ZnTe (111)B/Li2Se (110) heterojunction | ML-r²SCAN+rVV10 with HSE06 band edges | hole barrier from ZnTe into Li2Se: 0.97 eV
silver mercury aluminum telluride AgHg2AlTe4 in I-4 | ML-r²SCAN and PBEsol+U | ε_s: 17.4
HLa2O2P in Cmcm | ML-G0W0 with spin-orbit coupling | predicted bandgap: 2.11 eV
amorphous Ta-Al-La-O (cation ratio Ta:Al:La = 45:29:26) | ML-DFT (r2SCAN) (remark: a learned potential made the glass) | E_form: -3.22 eV/atom
gallium tin telluride Ga2SnTe in I-42d, (110) face, from the bulk band edges | ML-hybrid DFT (HSE06) | ionization potential (IP): 4.73 eV
amorphous Ga-W-Si-Zn-O (cation ratio Ga:W:Si:Zn = 39:23:21:17) | ML-r²SCAN+rVV10 (remark: a learned potential made the glass) | E_form: -2.21 eV/atom
Pd (110)/MoSi2N4 monolayer | ML-r²SCAN+rVV10 | unrelaxed interfacial cleavage energy: 0.75 J m-2
crystalline NbTiN2 on top of amorphous SiO2 | ML-DFT (r2SCAN) (remark: a learned potential made the glass) | work of separation with slabs frozen at the interface geometry: 0.79 J m-2
Gd3Dy3O8 in P63/m | ML-r²SCAN+U+rVV10 | bulk modulus B: 125 GPa
amorphous (Ti0.63Zr0.37)O2 | ML-r²SCAN with HSE06's shift (remark: a learned potential made the glass; this method failed a lab check) | predicted optical band gap E_g from the Tauc plot: 4.14 eV
Mg-Sn-Bi-Ru compound Mg8Sn3Bi3Ru4 in C2/m | ML-DFT (r2SCAN) | shear elastic modulus: 31.8 GPa
As3Ga4P in P-43m, As–Ga antisite pair, charge: 0 | ML-r²SCAN+rVV10 | swap energy ΔE_swap for two nearby atoms: 2.85 eV
Sr2AsO3N in Pnma, interstitial Sr | ML-r²SCAN with HSE06 band edges (remark: further charges may be stable) | (1+/0) charge transition level above the VBM: 3.64 eV
amorphous Te-Hf-Al-O (cation ratio Te:Hf:Al = 40:35:25) | ML-r²SCAN with HSE06's shift (remark: a learned potential made the glass; this method failed a lab check) | predicted optical band gap E_g from the Tauc plot: 4.01 eV
Sc-Ni-Ir compound ScNi5Ir6 in Cmmm | ML-DFT (r2SCAN) | plasma energy ħω_p: 4.23 eV
WIr/AlGaSb2 (001) interface | ML-DFT (r2SCAN) | energy per unit interface area: 0.83 J m-2
Sc-Ta-W-Mn compound Sc2Ta2W3Mn2 in P-3m1 | ML-r²SCAN+rVV10 | shear elastic modulus: 72 GPa
amorphous (Al0.64Ga0.36)2O3 | ML-r²SCAN+rVV10 (remark: a learned potential made the glass) | density ρ: 3.94 g/cm3
Au (111)/ZrS3 monolayer | ML-r²SCAN+rVV10 | unrelaxed interfacial cleavage energy: 0.53 J m-2
NaTaO3–CaHfO3 heterointerface, (001) orientation, at the in-plane lattice constant of SrTiO3 | an ML model of a dielectric-dependent hybrid + spin-orbit coupling (remark: this method failed a lab check) | electron barrier from NaTaO3 into CaHfO3: 2.32 eV
In0.5625Al0.1875Ga0.25As–In0.4375Al0.5625As0.875P0.125 heterointerface, (001) orientation, at the in-plane lattice constant of In0.5625Ga0.4375As | ML-HSE06 + spin-orbit coupling (remark: this method failed a lab check) | electron barrier from In0.5625Al0.1875Ga0.25As into In0.4375Al0.5625As0.875P0.125: 0.49 eV
CaLa3Pr3Ge2S14 in P21/c | ML-DFT (r2SCAN) (remark: without LO-TO splitting) | maximum zone-center phonon frequency (no LO-TO splitting): 414 cm-1
Bi2SeTe2 in R-3m, neutral missing Te atom (VTe), Te-rich | ML-r²SCAN+rVV10 | ΔE_f: 1.85 eV
amorphous Mg48Ta44Nb8 oxide | ML-r²SCAN+rVV10 (remark: a learned potential made the glass) | density ρ: 6.15 g/cm3
Ac3TaO7 in Cmcm, Ac migration by the vacancy mechanism, charge: 3, path: the easiest | ML-r²SCAN on a learned potential's paths | migration energy barrier: 1.88 eV
PRhSe in Pca21 | ML-DFT (r2SCAN) (remark: without LO-TO splitting) | maximum zone-center phonon frequency (no LO-TO splitting): 410 cm-1
Cu3AsS4 in Pmn21, Cl on S's site, in the growth that favours it most | ML-r²SCAN with HSE06 band edges (remark: further charges may be stable) | defect formation energy with E_F halfway between the VBM and CBM: 1.03 eV
zinc aluminum phosphide ZnAl14P16 in I-42m | ML-HSEsol (remark: without LO-TO splitting) | maximum zone-center phonon frequency (no LO-TO splitting): 487 cm-1
NiRh2Sb3 in C2/m, Ni and Rh on each other's sites, charge: 0 | ML-DFT (r2SCAN) | swap energy ΔE_swap for two nearby atoms: 0.23 eV
magnesium zinc oxide MgZnO2 in Pmc21, F substituting for O (FO) | ML-hybrid DFT (HSE06) (remark: further charges may be stable) | (1+/0) charge transition level above the VBM: 3.82 eV
rubidium uranium oxide Rb2UO4 in I4/mmm, interstitial Rb diffusion, ion charge: 1, path: the easiest | ML-r²SCAN on a learned potential's paths | migration energy barrier: 0.30 eV
Ga0.0625In0.9375As–Al0.75In0.25As heterointerface, (001) orientation, at the in-plane lattice constant of InP | ML-HSE06 + spin-orbit coupling (remark: this method failed a lab check) | hole barrier from In0.9375Ga0.0625As into In0.25Al0.75As: 0.44 eV